Estimates, from a fitted model

# ML-estimated optical dielectric constant; ML-estimated bulk modulus [GPa]; ML-estimated thermal conductivity [W/(m K)]; ML-estimated coefficient of thermal expansion [ppm/K]; ML-estimated Debye θ [kelvin]
FeO3 4.69, 15.6, 5.6, 22.0, 260
Y0.5Pt0.5O1.9 5.7, 202, 8.0, 6.8, 430
LiCa4(AlN2)3 (Im-3m, No. 229) 4.72, 112, 3.8, 10.5, 640
Ga0.96Al0.04S 6.4, 32.1, 8, 9.9, 250
CsFeIBr2 3.56, 15.1, 0.66, 29.1, 120
Mn7Pb3S15 9.2, 45.9, 1.4, 13.9, 250
AlSe 6.3, 30.1, 14, 10.2, 240
CaHf4Cu3O12 4.94, 199, 2.7, 7.9, 490
Yb2Ba2O5 3.86, 103, 2.3, 11.3, 320
K6Ba3Co4F20 2.13, 50, 1.7, 20.4, 340
Dy2S2WF8 3.06, 58, 1.4, 14.0, 260
Cs3Ag20S13 6.8, 42.8, 0.23, 25.7, 160
CaHgHBr2 4.09, 19.5, 1.0, 27.3, 140
Dy1.96Er0.04O3 (Ia-3, No. 206) 3.60, 148, 7.5, 8.3, 380
TbLaO3 4.22, 143, 2.2, 9.6, 400
SrI0.1Cl1.9 (Fm-3m, No. 225) 2.89, 34.6, 1.4, 26.4, 230
AlRhN2 9.9, 250, 44, 5.1, 650
Ga0.43In0.57P 9.2, 76, 15, 5.4, 350
V4SiO8 5.2, 187, 4.3, 10.0, 610
Pb0.49Sn0.51Te 39.8, 40.1, 1.9, 21.3, 180
thulium hafnate 4.04, 174, 1.8, 8.5, 460
Er4FeS7 (C2/m, No. 12) 6.5, 75, 1.5, 9.9, 280
Ba0.92Zn0.08F2 2.21, 58, 2.6, 19.7, 280
Li2KIn3As4 9.9, 37.8, 2.5, 18.4, 240